Q: What does ML-HSE give for trigonal CaAlTeO6 (#163)?
A: The predicted band gap is 0.0 eV.

Q: What does ML-HSE give for rhombohedral ErNi2O4 (#166) (remark: 4f levels left out)?
A: The predicted band gap is 0.0 eV.

Q: What does ML-HSE give for orthorhombic Ag10H10AuCl5N2 (#72)?
A: The predicted band gap is 2.2 eV.

Task: estimate the ML-HSE result for triclinic CaMnP2O7 (#2).
Answer: predicted band gap 5.8 eV